Fe3K3NiO8 (P1, No. 1) was studied in ML-HSE06, where its predicted energy band gap equals 2.25 eV.